Output of a DFT surrogate (not first-principles results):

ML-r²SCAN+rVV10 run on melt-quenched amorphous Ga29Al8Ge8Te55 (at.%) (remark: a learned potential made the glass) finished: volumetric mass density = 5.20 g/cm³